Surrogate-model predictions for materials that may not exist (not simulated directly)

ML-r²SCAN+rVV10 run on SnO2 (100) (P4_2/mnm) deposited on HgCdO2 (11-1) (C2/m) (remark: this method failed a lab check) finished: work of separation = 0.90 J/m²
ML-r²SCAN+rVV10 run on KBr (100) (Fm-3m) deposited on La2O3 (110) (Ia-3) (remark: this method failed a lab check) finished: work of separation = 0.42 J/m²
ML-r²SCAN+rVV10 run on Ag2GeS3 (100) (Cmc2_1) deposited on Co (111) (Fm-3m) (remark: this method failed a lab check) finished: work of separation = 1.73 J/m²
ML-r²SCAN+rVV10 run on I-4 ZnIn2Te4(100) on P-4m2 AlInP2(001) [zincblende (100)] (remark: this method failed a lab check) finished: work of separation = 0.37 J/m²
ML-r²SCAN+rVV10 run on In2O3 (110) (Ia-3) deposited on Bi2S3 (100) (Pnma) (remark: this method failed a lab check) finished: work of separation = 0.76 J/m²
ML-r²SCAN+rVV10 run on NaMgF3 (010) (Pnma) deposited on LaMg2 (111) (Fd-3m) (remark: this method failed a lab check) finished: work of separation = 1.01 J/m²
ML-r²SCAN+rVV10 run on CdF2 (110) (Fm-3m) deposited on BN (100) (F-43m) (remark: this method failed a lab check) finished: work of separation = 2.27 J/m²
ML-r²SCAN+rVV10 run on SrF2 (110) (Fm-3m) deposited on MoSe2 (0001) (P6_3/mmc), lattice match 2 (remark: this method failed a lab check) finished: work of separation = 0.28 J/m²
ML-r²SCAN+rVV10 run on Ti9Se2 (010) (Pbam) deposited on Ge (110) (Fd-3m), lattice match 2 (remark: this method failed a lab check) finished: work of separation = 2.21 J/m²
ML-r²SCAN+rVV10 run on P-1 Te3SeO8(001) on R-3 Ba2BiSbO6(11-20) (remark: this method failed a lab check) finished: work of separation = 0.44 J/m²
ML-r²SCAN+rVV10 run on Sr (0001) (P6_3/mmc) deposited on Rh2P (110) (Fm-3m), lattice match 2 (remark: this method failed a lab check) finished: work of separation = 2.37 J/m²
ML-r²SCAN+rVV10 run on KMgF3 (100) (Pm-3m) deposited on SnO2 (100) (P4_2/mnm) (remark: this method failed a lab check) finished: work of separation = 0.81 J/m²
ML-r²SCAN+rVV10 run on NdOCl (001) (P4/nmm) deposited on BAs (110) (F-43m) (remark: this method failed a lab check) finished: work of separation = 0.23 J/m²
ML-r²SCAN+rVV10 run on MgB4 (101) (Pnma) deposited on Rb2S (111) (Fm-3m) (remark: this method failed a lab check) finished: work of separation = 0.82 J/m²
ML-r²SCAN+rVV10 run on Fm-3m CaS(100) on P-3m1 CaMg2Sb2(10-11) (remark: this method failed a lab check) finished: work of separation = 0.70 J/m²
ML-r²SCAN+rVV10 run on ThNi2 (10-11) (P6/mmm) deposited on BeO (11-20) (P6_3mc) (remark: this method failed a lab check) finished: work of separation = 1.09 J/m²
ML-r²SCAN+rVV10 run on Fm-3m MgS(100) on Pnma BaCO3(101) (remark: this method failed a lab check) finished: work of separation = 0.52 J/m²
ML-r²SCAN+rVV10 run on NiSi2 (111) (Fm-3m) deposited on WTe2 (001) (Pmn2_1) (remark: this method failed a lab check) finished: work of separation = 0.46 J/m²
ML-r²SCAN+rVV10 run on Mo (110) (Im-3m) deposited on YZn (100) (Pm-3m) (remark: this method failed a lab check) finished: work of separation = 3.63 J/m²
ML-r²SCAN+rVV10 run on P-6m2 WN(10-10) on F-43m LaPtSb(100) (remark: this method failed a lab check) finished: work of separation = 1.30 J/m²
ML-r²SCAN+rVV10 run on Fm-3m KBr(110) on C2/c NdNbO4(110) (remark: this method failed a lab check) finished: work of separation = 0.65 J/m²
ML-r²SCAN+rVV10 run on CuSe2 (101) (Pnnm) deposited on Zn2SnO4 (001) (Imma) [spinel (100)] (remark: this method failed a lab check) finished: work of separation = 0.72 J/m²
ML-r²SCAN+rVV10 run on PtCoO2 (0001) (R-3m) deposited on NbN (100) (Fm-3m), lattice match 2 (remark: this method failed a lab check) finished: work of separation = 4.80 J/m²
ML-r²SCAN+rVV10 run on MgIn2S4 (100) (Fd-3m) deposited on CuInSe2 (103) (I-42d) (remark: this method failed a lab check) finished: work of separation = 1.17 J/m²
ML-r²SCAN+rVV10 run on Pnma Ca3SiO(110) on C2/m TaSb2(001), fit 4 (remark: this method failed a lab check) finished: work of separation = 1.97 J/m²
ML-r²SCAN+rVV10 run on Sr3Sn2O7 (100) (Cmcm) deposited on Nb3Si2 (110) (P4/mbm) (remark: this method failed a lab check) finished: work of separation = 1.69 J/m²
ML-r²SCAN+rVV10 run on Ca3SiO (110) (Pnma) deposited on Cu2ZnSnS4 (100) (I-4) (remark: this method failed a lab check) finished: work of separation = 2.06 J/m²
ML-r²SCAN+rVV10 run on AgSbF6 (100) (Ia-3) deposited on CdSe (10-10) (P6_3mc) (remark: this method failed a lab check) finished: work of separation = 0.48 J/m²
ML-r²SCAN+rVV10 run on Mg2SiO4 (101) (Pnma) deposited on Li3TaO4 (001) (C2/c) (remark: this method failed a lab check) finished: work of separation = 1.89 J/m²
ML-r²SCAN+rVV10 run on IrSi (101) (Pnma) deposited on Y6WO12 (10-11) (R-3) (remark: this method failed a lab check) finished: work of separation = 1.68 J/m²
ML-r²SCAN+rVV10 run on Pt (111) (Fm-3m) deposited on BSi (111) (Pnma) (remark: this method failed a lab check) finished: work of separation = 4.28 J/m²
ML-r²SCAN+rVV10 run on AgInSe2 (101) (I-42d) deposited on MgBr2 (0001) (P-3m1), lattice match 2 (remark: this method failed a lab check) finished: work of separation = 0.14 J/m²